Machine-learning estimates, not calculations

| crystal | theory | remark | ideal work of separation [J/m2] |
|---|---|---|---|
| Pb(111)/KBr(001) stack | estimated r2SCAN+rVV10 | this method failed a lab check: a work of adhesion's change between two substrates | 0.27 |
| CuAl2(110) with a Ni3Ge(100) overlayer | estimated r2SCAN+rVV10 | - | 4.92 |
| P42/mnm FeF2(101) on Pnma GeSe(100) | estimated r2SCAN+rVV10 | - | 0.44 |
| I4/mmm Pa(110) on P63/mmc Ru(10-10) | estimated r2SCAN+rVV10 | - | 5.91 |
| Pm-3n V3Sb(110) on P63/mmc Pt2B(0001) | estimated r2SCAN+rVV10 | - | 5.14 |
| Ir3Si4(100) with a TiAl(001) overlayer | estimated r2SCAN+rVV10 | - | 4.45 |
| Ag(111) on MgCO3(10−14) (calcite structure) | estimated r2SCAN+rVV10 | this method failed a lab check: a work of adhesion's change between two substrates | 0.47 |
| Ta2Si(101) with an Ag2F(10-10) overlayer | estimated r2SCAN+rVV10 | - | 2.83 |
| SrGd2O4(001) with a Mo5Si3(100) overlayer | estimated r2SCAN+rVV10 | this method failed a lab check: work of separation | 1.46 |
| Mo(111) with a HfTe5(010) overlayer | estimated r2SCAN+rVV10 | - | 2.07 |
| P63/mmc Tl(0001) on Fm-3m LiCl(100) | estimated r2SCAN+rVV10 | this method failed a lab check: work of separation | 0.3 |
| TeO2(100) with an YGe3(010) overlayer | estimated r2SCAN+rVV10 | this method failed a lab check: work of separation | 3.52 |
| BaBr2(100) with a NbAs(001) overlayer | estimated r2SCAN+rVV10 | this method failed a lab check: work of separation | 0.95 |
| HfN(100) with a V(110) overlayer | estimated r2SCAN+rVV10 | - | 3.44 |
| Fm-3m ScS(100) on R-3c NdAlO3(01-12) | estimated r2SCAN+rVV10 | this method failed a lab check: work of separation | 1.36 |
| Pm-3m TiRe(100) on Pca21 PtGeSe(100) | estimated r2SCAN+rVV10 | this method failed a lab check: work of separation | 3.39 |
| Fe(110)/HfSi2(111) stack | estimated r2SCAN+rVV10 | this method has passed no lab check, and failed one on pairs that react | 4.01 |
| Os(0001)/Nb2C(01−12) stack | estimated r2SCAN+rVV10 | this method has passed no lab check, and failed one on pairs that react | 4.27 |
| LaZn5(10-10) with a CrB(111) overlayer | estimated r2SCAN+rVV10 | - | 2.81 |
| Si(100) with a La2Si2O7(011) overlayer | estimated r2SCAN+rVV10 | - | 0.96 |
| BeTe(111)B with a Ta2C(0001) overlayer | estimated r2SCAN+rVV10 | this method failed a lab check: work of separation | 2.05 |
| Ir2P(110) with a HfB2(0001) overlayer | estimated r2SCAN+rVV10 | - | 5.64 |
| GaAs(100) with a Co2MnSn(100) overlayer | estimated r2SCAN+rVV10 | this method failed a lab check: work of separation | 3.06 |
| Ag(111) with a Ni2In3(01-11) overlayer | estimated r2SCAN+rVV10 | - | 1.79 |